# A fitted model's guesses for possibly hypothetical materials

Task: estimate the ML-DFT-HSE06 result for glassy Si0.68Al0.32OxNy (N/(N+O) = 0.07) (remark: a learned potential made the glass).
Answer: predicted gap with tail states 5.2 eV

Task: estimate the ML-DFT-HSE06 result for glassy Si0.92Ti0.08OxNy (N/(N+O) = 0.12) (remark: a learned potential made the glass).
Answer: predicted gap with tail states 3.7 eV

Q: What does ML-DFT-r2SCAN give for glassy La0.51Al0.26Si0.23O1.615 (remark: a learned potential made the glass)?
A: The predicted gap with tail states is 4.3 eV.

Task: estimate the ML-DFT-HSE06 result for glassy Ta0.65Si0.35O2.325 (remark: a learned potential made the glass).
Answer: predicted gap with tail states 4.9 eV

Task: estimate the ML-DFT-HSE06 result for amorphous Sb87La13 oxide (remark: a learned potential made the glass).
Answer: predicted gap with tail states 3.6 eV

Q: What does ML-DFT-HSE06 give for glassy Si0.52Mg0.48O1.52 (remark: a learned potential made the glass)?
A: The predicted gap with tail states is 5.4 eV.

Task: estimate the ML-DFT-r2SCAN result for glassy Si0.58Al0.26Ti0.16OxNy (N/(N+O) = 0.17) (remark: a learned potential made the glass).
Answer: predicted gap with tail states 2.3 eV

Q: What does ML-DFT-r2SCAN give for amorphous Si80Sc20 oxynitride with 40% N (remark: a learned potential made the glass)?
A: The predicted gap with tail states is 3.1 eV.

Task: estimate the ML-r2SCAN+D3 result for amorphous Te19Ge10S71 (remark: a learned potential made the glass).
Answer: predicted gap without tail states 1.7 eV

Q: What does ML-r2SCAN+D3 give for glassy As10Se76Si14 (remark: a learned potential made the glass)?
A: The predicted gap without tail states is 1.8 eV.

Q: What does ML-r2SCAN+D3 give for glassy As35Ge4S10Te51 (remark: a learned potential made the glass)?
A: The predicted gap without tail states is 1.1 eV.

Q: What does ML-r2SCAN+D3 give for glassy As10Ge30S6Sb9Se45 (remark: a learned potential made the glass)?
A: The predicted gap without tail states is 1.5 eV.

Q: What does ML-DFT-r2SCAN give for glassy Si0.8Al0.2O1.9 (remark: a learned potential made the glass)?
A: The predicted gap with tail states is 5.0 eV.

Q: What does ML-DFT-HSE06 give for glassy Si0.81Mg0.13Ta0.06OxNy (N/(N+O) = 0.4) (remark: a learned potential made the glass)?
A: The predicted gap with tail states is 3.8 eV.

Task: estimate the ML-DFT-r2SCAN result for glassy Si0.72La0.28OxNy (N/(N+O) = 0.11) (remark: a learned potential made the glass).
Answer: predicted gap with tail states 3.8 eV

Task: estimate the ML-r2SCAN+D3 result for glassy Ga29Ge9Se62 (remark: a learned potential made the glass).
Answer: predicted gap without tail states 1.8 eV